Compound, Symmetry, Functional, Work function φ [eV]
(10-12)-oriented La5Au3 surface, P63/mcm, ML-r²SCAN, 2.9